Estimated by a model fitted to DFT

At the estimated HSE level, a complex of N replacing O and Fe replacing Hf (N_O–Fe_Hf) in monoclinic hafnia (remark: shallow levels aren't counted) shows a transition level (+4/+3) below E_c of 5.08 eV.
At the ML-predicted HSE level, a complex of a Si interstitial and substitutional Pd (Si_i–Pd_Si) in silicon (remark: shallow levels aren't counted) shows a donor level (+1/0) below E_c of 0.65 eV.